# Output of a DFT surrogate for materials that may not exist (not first-principles results)

ML-DFT (r2SCAN) run on La-Ru-Cu compound La4RuCu3 [P4/mmm], (001)-oriented surface finished: vacuum work function = 3.46 eV
ML-hybrid DFT (HSE06) run on Ca3Hf4Cd3O14 [Pna21], N on O's site (remark: further charges may be stable) finished: acceptor ionization energy (-/0) = 1.72 eV
ML-DFT (r2SCAN) run on ZrSi3 on amorphous HfSiO4 (remark: a learned potential made the glass) finished: unrelaxed work of separation = 0.95 J/m2
ML-r2SCAN+rVV10 run on Ge3Se [R-3m], (01-12)-oriented surface finished: vacuum work function = 4.71 eV
ML-DFT (r2SCAN) run on Co-Ni-Zn compound Co4Ni5Zn [Cmmm], (131)-oriented surface finished: vacuum work function = 4.90 eV
ML-r2SCAN and r2SCAN+rVV10 run on magnesium mercury arsenide Mg2HgAs2 [Ibca] finished: clamped-ion dielectric permittivity ε(∞) = 11.4
ML-DFT (r2SCAN) run on NiAs2/GaAs (001) Schottky contact finished: interface energy = 1.08 J/m2
ML-HSE06 with spin–orbit coupling run on AlSb/In0.4375Al0.4375Ga0.125As0.3125P0.6875 on a (001) InP substrate (remark: this method failed a lab check) finished: conduction band discontinuity ΔEc (positive if higher in the second layer) = -0.17 eV
ML-DFT (r2SCAN) run on Ta-Hf compound TaHf7 [Im-3m] (remark: without LO-TO splitting) finished: highest-frequency Γ mode without LO–TO splitting = 148 cm⁻¹
ML-DFT (r2SCAN) run on Zr-Nb-Mn compound ZrNbMn [Imma] finished: formation energy per atom = -0.05 eV atom⁻¹
ML-DFT (r2SCAN) run on Ti-Fe-Pd compound TiFePd6 [P6_3/mmc] finished: bulk modulus B = 190 GPa
ML-r2SCAN with HSE06's shift run on glassy Si0.75Ca0.25O1.29N0.3 (remark: a learned potential made the glass; this method failed a lab check) finished: estimated optical band gap (Tauc) = 5.76 eV